Approximate values from a learned model for known or invented materials (not first-principles results).

Calculations on the (310) orthorhombic Ba5Sb2Te2 surface (space group #64) with ML-r2SCAN+rVV10 yield a valence band maximum below the vacuum level of 3.30 eV.

Calculations on the (101) monoclinic Ge2In2S5 surface (space group #10) with ML-r2SCAN meta-GGA yield a valence band maximum below the vacuum level of 5.70 eV.

Calculations on the (010) orthorhombic BBe2CN surface (space group #59) with ML-r2SCAN meta-GGA yield a valence band maximum below the vacuum level of 3.77 eV.

With ML-r2SCAN+rVV10, we obtain for the (10-10) surface plane of hexagonal calcium monosulfide (CaS) (space group #186) a valence band maximum below the vacuum level of 5.29 eV.